Machine-learning estimates, not calculations

According to surrogate HSE06, a complex of N substituting for O and an interstitial Cl atom at nearest-neighbour separation in C-type Y2O3 (remark: shallow levels aren't counted) has a ε(0/-1) referenced to the valence band edge of 3.11 eV. According to estimated HSE06, the Y_Ga-Ga_i pair in β-Ga2O3 (space group C2/m) (remark: shallow levels aren't counted) has a +3/+1 level relative to the VBM of 3.61 eV. According to ML-estimated HSE06, Si on Al's site next to interstitial Fe in wurtzite AlN (remark: shallow levels aren't counted) has a transition level above valence band (+2/+1) of 2.71 eV. At the ML-estimated r2SCAN level, Au_Ag–V_Ag pair in fcc Ag shows a migration barrier of 0.74 eV. At the ML-HSE06 level, As on O's site next to interstitial H in α-Al2O3 (remark: shallow levels aren't counted) shows a ε(+6/+4) referenced to the valence band edge of 0.15 eV. According to ML-predicted HSE06, substitutional Cl on the O site next to Cl on the O sublattice in anatase TiO2 has a binding energy with the Fermi level at mid-gap of -0.01 eV. At the ML-HSE06 level, a nearest-neighbor pair of Cd at a Ga site and C on the As site in zinc-blende GaAs shows a pair binding energy for a Fermi level at the valence band's top of -0.25 eV. At the ML-predicted r2SCAN level, S on interstitial sites in charge state +2 in wurtzite GaN shows a migration barrier of 1.21 eV. At the surrogate HSE06 level, the first-neighbour pair formed by a single Mg atom replacing Ge and a single N atom replacing Ge in alpha-Ge shows a binding energy of the neutral pair of 2.19 eV. At the estimated HSE06 level, the Zr_Hf-V_O pair in HfZrO4 (space group Pc) (an ordered alloy) (remark: shallow levels aren't counted) shows an energy of the -2/-3 transition above the valence band top of 5.31 eV. At the estimated HSE06 level, Sc at a Si site paired with substitutional Zr on the Si sublattice in orthorhombic Si2N2O shows a binding energy for Sc_Si(-1) + Zr_Si(-2) → Sc_Si–Zr_Si(-3) of -0.83 eV. According to ML-estimated HSE06, substitutional Se on the O site directly beside a single Ga atom replacing Mg in rock-salt MgO has a binding energy evaluated at mid-gap of 0.46 eV. At the ML-HSE06 level, Be on Si's site next to Y on Si's site in α-quartz SiO2 (space group P3221) shows a binding energy for E_F pinned at the valence band's top of 2.38 eV. At the estimated HSE06 level, the Na_Sr-Te_O complex in tetragonal SrTiO3 shows a binding energy (attraction positive) for Na_Sr(-1) + Te_O(+2) → Na_Sr–Te_O(+1) of 0.5 eV. According to ML-predicted HSE06, a chlorine atom occupying an oxygen site paired with tungsten replacing a copper atom in Cu2O (space group Pn-3m) has a binding energy (positive if they attract) (Cl_O(-1) + W_Cu(+1) → Cl_O–W_Cu(0)) of 0.96 eV. According to estimated HSE06, the Te_Se-Na_i complex in zinc-blende ZnSe has a complex binding energy, Te_Se(0) + Na_i(+1) → Te_Se–Na_i(+1) of 0.13 eV.